Q: What does ML-r2SCAN give for Hf3InBi (Cmcm)?
A: The interband imaginary permittivity ε″ at 3 eV is 15.9.

Q: What does ML-r2SCAN give for ZnRu2Fe2 (No. 12)?
A: The interband imaginary permittivity ε″ at 0.5 eV is 68.